Machine-learning estimates, not calculations

CuAl2-type dinickel boride (112) covered by tungsten (110) by surrogate r²SCAN+rVV10 (remark: this method has passed no lab check, and failed one on pairs that react) → work of separation 5.1 J/m^2
rhombohedral RbLuS2 (0001) on rhombohedral thallium(I) oxide (0001) by surrogate r²SCAN+rVV10 → work of separation 0.25 J/m^2
fcc gold (111) on WC-type molybdenum phosphide (0001) by surrogate r²SCAN+rVV10 → work of separation 3.39 J/m^2
hexagonal YCu5 (0001) on rhombohedral B13C2 (0001) by surrogate r²SCAN+rVV10 → work of separation 3.95 J/m^2
orthorhombic palladium monogermanide (111) on trigonal thulium oxysulfide (0001) by surrogate r²SCAN+rVV10 (remark: this method failed a lab check: work of separation) → work of separation 1.27 J/m^2
orthorhombic bismuth trifluoride (010) on half-Heusler yttrium platinum antimonide (100) by surrogate r²SCAN+rVV10 → work of separation 1.04 J/m^2
cubic boron nitride (100) on orthorhombic GeAsSe (001) by surrogate r²SCAN+rVV10 → work of separation 0.55 J/m^2
CsCl-type HoHg (110) on cubic vanadium nitride (100) by surrogate r²SCAN+rVV10 → work of separation 2.21 J/m^2
fcc actinium (100) on rhombohedral alumina (0001) by surrogate r²SCAN+rVV10 (remark: this method failed a lab check: work of separation) → work of separation 2.02 J/m^2
P63/mmc PtSn(10-10) on P63mc BeO(10-10) by surrogate r²SCAN+rVV10 (remark: this method failed a lab check: work of separation) → work of separation 0.48 J/m^2
hexagonal thulium (0001) on cubic sodium selenide (111) by surrogate r²SCAN+rVV10 (remark: this method failed a lab check: work of separation) → work of separation 0.62 J/m^2
pyrochlore bismuth ruthenate (110) on cubic beryllium selenide (110) by surrogate r²SCAN+rVV10 (remark: this method failed a lab check: work of separation) → work of separation 1.7 J/m^2
pyrochlore bismuth iridate (111) on monoclinic Pt6Si5 (001) by surrogate r²SCAN+rVV10 → work of separation 2.54 J/m^2
cubic cesium bromide (100) on cubic HfPdSn (100) by surrogate r²SCAN+rVV10 → work of separation 0.78 J/m^2
cubic perovskite-type strontium molybdate(IV) (110) covered by zirconium (0001) by surrogate r²SCAN+rVV10 (remark: this method has passed no lab check, and failed one on pairs that react) → work of separation 3.29 J/m^2
cubic iridium (111) on tetragonal yttrium pyrogermanate (001) by surrogate r²SCAN+rVV10 (remark: this method failed a lab check: work of separation) → work of separation 1.19 J/m^2
hexagonal titanium diboride (10-11) on tetragonal Zr3Te (101) by surrogate r²SCAN+rVV10 → work of separation 2.89 J/m^2
tetragonal AlInAs2 (100) [zincblende (110)] on tetragonal RuIn3 (101) by surrogate r²SCAN+rVV10 → work of separation 1.52 J/m^2
R-3m Y2C(0001) on P-1 In4Sn3O12(01-1) by surrogate r²SCAN+rVV10 (remark: this method failed a lab check: work of separation) → work of separation 4.23 J/m^2
rhombohedral cadmium chloride (0001) on orthorhombic silver thioarsenate (010) by surrogate r²SCAN+rVV10 → work of separation 0.23 J/m^2
bcc potassium (100) on orthorhombic antimony trisulfide (100) by surrogate r²SCAN+rVV10 (remark: this method failed a lab check: work of separation) → work of separation 0.76 J/m^2
tetragonal barium tungstate (101) on orthorhombic Sr2SnS4 (100) by surrogate r²SCAN+rVV10 → work of separation 0.53 J/m^2
Cmcm Pd3S(001) on Pm-3m TmTl(111) by surrogate r²SCAN+rVV10 → work of separation 3.48 J/m^2
orthorhombic Ir2Si (010) on cubic barium zirconate (110) by surrogate r²SCAN+rVV10 (remark: this method failed a lab check: work of separation) → work of separation 1.56 J/m^2